Calculated results with some random noise added

At the approximate HSE06 level, the nearest-neighbour pair of one H atom in an interstitial position and La at a site normally held by Hf in hafnon (HfSiO4) shows a binding energy of the pair in charge state 0 of 0.9 eV.